Surrogate-model predictions

1. FeCo(110) (Pm-3m)/La2O2Te(101) (I4/mmm): ML-estimated r2SCAN+rVV10 (remark: this method failed a lab check: work of separation) interface separation energy 0.97 J/m²
2. Pt(111) (Fm-3m)/TbMg(111) (Pm-3m): ML-estimated r2SCAN+rVV10 interface separation energy 4.27 J/m²
3. SrRuO3(100) (Pnma)/MgB2(0001) (P6/mmm): ML-estimated r2SCAN+rVV10 interface separation energy 2.98 J/m²
4. Gd2BiO2(103) (I4/mmm)/TaRu(101) (P4/mmm): ML-estimated r2SCAN+rVV10 interface separation energy 2.67 J/m²
5. Pnma IrGe(001) on I4/mmm Sr3Ti2O7(001): ML-estimated r2SCAN+rVV10 (remark: this method failed a lab check: work of separation) interface separation energy 1.06 J/m²
6. TaSi2(0001) (P6_422)/Pr2O2Te(101) (I4/mmm): ML-estimated r2SCAN+rVV10 (remark: this method failed a lab check: work of separation) interface separation energy 1.11 J/m²
7. Fd-3m ZnGa2O4(100) on R-3m CuCrO2(1-102): ML-estimated r2SCAN+rVV10 interface separation energy 2.14 J/m²
8. Pm(0001) (P6_3/mmc)/Os(10-11) (P6_3/mmc): ML-estimated r2SCAN+rVV10 interface separation energy 4.15 J/m²
9. Mg(0001) (P6_3/mmc)/RuGa2(010) (Fddd): ML-estimated r2SCAN+rVV10 (remark: this method failed a lab check: work of separation) interface separation energy 2.19 J/m²
10. PtF4(100) (Fdd2)/AgLaOS(001) (P4/nmm): ML-estimated r2SCAN+rVV10 interface separation energy 1.39 J/m²
11. I4/mcm Fe2B(101) on P63/mmc Co(10-10): ML-estimated r2SCAN+rVV10 interface separation energy 4.74 J/m²
12. MgI2(0001) (P-3m1)/Bi2Te2S(0001) (R-3m): ML-estimated r2SCAN+rVV10 interface separation energy 0.23 J/m²
13. Ca3BiN(110) (Pm-3m)/LaYO3(100) (Pnma): ML-estimated r2SCAN+rVV10 interface separation energy 0.8 J/m²
14. Ti2GaN(0001) (P6_3/mmc)/Mo(110) (Im-3m): ML-estimated r2SCAN+rVV10 interface separation energy 5.73 J/m²
15. HfB12(111) (Fm-3m)/YRh2(111) (Fd-3m): ML-estimated r2SCAN+rVV10 interface separation energy 5.56 J/m²
16. Li2Se(110) (Fm-3m)/BaSnO3(100) (Pm-3m): ML-estimated r2SCAN+rVV10 interface separation energy 1.32 J/m²
17. V(110) on ZrSiO4(101) (zircon structure): ML-estimated r2SCAN+rVV10 (remark: this method failed a lab check: a work of adhesion's change between two substrates) work of interfacial separation per unit area 1.97 J/m²
18. TiNiSn(110) (F-43m)/Sr3BiN(110) (Pm-3m): ML-estimated r2SCAN+rVV10 interface separation energy 1.52 J/m²
19. Sc2C(0001) (P-3m1)/Ga2AsP(001) (P-4m2) [zincblende (100)]: ML-estimated r2SCAN+rVV10 (remark: this method failed a lab check: work of separation) interface separation energy 2.56 J/m²
20. CdSe(10-10) (P6_3mc)/Rb2HgO2(110) (I4/mmm): ML-estimated r2SCAN+rVV10 interface separation energy 0.46 J/m²
21. Ti3InN(111) (Pm-3m)/NbN(10-11) (P-6m2): ML-estimated r2SCAN+rVV10 interface separation energy 3.73 J/m²
22. As(0001) (R-3m)/Ba3P2O8(0001) (R-3m): ML-estimated r2SCAN+rVV10 (remark: this method failed a lab check: work of separation) interface separation energy 0.28 J/m²
23. Tl(0001)/diamond-type C(111): ML-estimated r2SCAN+rVV10 (remark: this method failed its lab check) work of interfacial separation per unit area 0.66 J/m²
24. HoTe(100) (Fm-3m)/YGa2(11-20) (P6/mmm): ML-estimated r2SCAN+rVV10 interface separation energy 1.37 J/m²
25. Fd-3m Pd13Te3(111) on Pnma GeSe(100): ML-estimated r2SCAN+rVV10 (remark: this method failed a lab check: work of separation) interface separation energy 1.76 J/m²
26. Pb(111)/IrO2(100): ML-estimated r2SCAN+rVV10 (remark: this method has passed no lab check, and failed one on pairs that react) work of interfacial separation per unit area 1.81 J/m²
27. Cmcm ScSi(010) on Ibam V6Si5(011): ML-estimated r2SCAN+rVV10 interface separation energy 2.75 J/m²
28. NbIr3(111) (Pm-3m)/CuS(0001) (P6_3/mmc): ML-estimated r2SCAN+rVV10 interface separation energy 2.51 J/m²
29. F-43m AlAs(110) on Fm-3m HoN(100): ML-estimated r2SCAN+rVV10 interface separation energy 1.01 J/m²
30. InSb(110) (F-43m)/CoO(100) (Fm-3m): ML-estimated r2SCAN+rVV10 interface separation energy 0.6 J/m²
31. R3m NiS(11-20) on P4/mmm NbIr(110): ML-estimated r2SCAN+rVV10 interface separation energy 3.27 J/m²
32. MgAg(110) (Pm-3m)/Cu2ZnGeS4(110) (I-42m): ML-estimated r2SCAN+rVV10 (remark: this method failed a lab check: work of separation) interface separation energy 0.9 J/m²